Estimated by a model fitted to DFT

Within estimated HSE, a defect pair of a Sn dopant on a Si site and a Zn dopant on a C site in 4H-CSi (remark: shallow levels aren't counted) is found to have an ε(-1/-2) − Ev of 1.96 eV.
Within surrogate HSE, a defect pair of a Nb dopant on a Ga site and interstitial Be in wurtzite GaN (#186) (remark: shallow levels aren't counted) is found to have an ε(+2/+1) − Ev of 2.93 eV.
A defect pair of a Si vacancy and interstitial Na in c-Si was studied in surrogate HSE, where its pair binding energy ((V_{Si}–Na_{i})⁺¹ from V_{Si}⁰ + Na_{i}⁺¹, positive = bound) equals 0.53 eV.
Ca on Si's site next to N on O's site in alpha-quartz SiO2 (P3221) was studied in ML-estimated HSE, where its pair binding energy ((Ca_{Si}–N_{O})⁺¹ from Ca_{Si}⁰ + N_{O}⁺¹, positive = bound) equals 3.72 eV.
Within ML-estimated HSE, In interstitial migration in tetragonal O2Zr (3+ charge state) is found to have a migration barrier of 2.16 eV.
A defect pair of a Be dopant on an Al site and a P dopant on an Al site in alpha-Al2O3 (#167) was studied in estimated HSE (remark: shallow levels aren't counted), where its ε(+2/+1) − Ev equals 0.39 eV.
A defect pair of a Cd dopant on a B site and a native N interstitial in BN (#216) was studied in ML-HSE, where its pair binding energy (neutral pair from neutral constituents, positive = bound) equals 2.27 eV.
Within ML-r²SCAN, Au interstitial migration in polar orthorhombic HfO2 (2+ charge state) is found to have a migration barrier of 1.7 eV.
Within ML-estimated HSE, a defect pair of a substitutional N atom and interstitial Co in diamond-cubic Ge is found to have a pair binding energy ((N_{Ge}–Co_{i})⁰ from N_{Ge}⁻¹ + Co_{i}⁺¹, positive = bound) of 1.14 eV.
Within estimated HSE, N on O's site next to interstitial Mn in InGaZnO4 (P2/m) (an ordered alloy) is found to have a pair binding energy ((N_{O}–Mn_{i})⁺² from N_{O}⁰ + Mn_{i}⁺², positive = bound) of 1.09 eV.
A defect pair of an O vacancy and interstitial Ni in alpha-quartz GeO2 (#152) was studied in ML-predicted HSE (remark: shallow levels aren't counted), where its Ec − ε(+1/0) equals 2.29 eV.
Within ML-predicted HSE, a defect pair of a Sc dopant on an Al site and a Zr dopant on an Al site in wurtzite AlN (#186) is found to have a pair binding energy ((Sc_{Al}–Zr_{Al})⁻¹ from Sc_{Al}⁰ + Zr_{Al}⁻¹, positive = bound) of 0.58 eV.